Task: estimate the ML-r2SCAN+rVV10 result for Pt(111) (Fm3̄m) deposited on ScAlO₃(110) (Pnma) (remark: this method failed a lab check).
Answer: work per unit area to separate the interface into two free surfaces 1.50 J m-2

Task: estimate the ML-r2SCAN+U+rVV10 result for TlAgCoCl₄ [No. 82].
Answer: effective mass of electrons 24.6 m_e

Task: estimate the ML-r²SCAN result for Ta3Mo2Sb2 [I4/mmm].
Answer: plasma energy 3.70 eV

Task: estimate the ML-r2SCAN+rVV10 result for Co₃Al₂ [No. 139].
Answer: plasma energy 5.18 eV

Q: What does ML-r2SCAN with hybrid band edges give for amorphous Si0.7Nb0.3O2.15 on 4H-SiC (remark: a learned potential made the glass; this method failed a lab check)?
A: The conduction-band offset ΔE_c (barrier for electrons) is 1.00 eV.

Q: What does ML-r²SCAN give for Pu₂Mn₁₁Ru [No. 8]?
A: The E_f is -0.01 eV per atom.

Task: estimate the ML-HSE result for the (1̄31) facet of KLuGe₂O₆ [No. 2] (from the bulk band edges).
Answer: E_vac − E_VBM 7.96 eV

Q: What does ML-r2SCAN+rVV10 give for Bi(0001)/ZnGa₂O₄(001) (remark: this method failed a lab check)?
A: The reversible work per unit area to separate the interface into two free surfaces is 0.49 J m-2.

Task: estimate the ML-r2SCAN+rVV10 result for non-crystalline Sn₀.₃₃Si₀.₂₆In₀.₂₄Zr₀.₁₇O₁.₈₈ (remark: a learned potential made the glass).
Answer: ρ 5.35 g cm⁻³

Q: What does ML-HSE give for Lu3Zr6Tc2O11 [Pmmm]?
A: The estimated band gap is 0.00 eV.

Task: estimate the ML-r²SCAN result for La₂Th₁₅Cr₉CN₂₈ [No. 65].
Answer: shear modulus 114 GPa

Task: estimate the ML-r2SCAN+rVV10 with HSE06 band edges result for InSe(0001) (R3m) on InS(100) (Pnnm).
Answer: hole barrier from InSe into InS 1.57 eV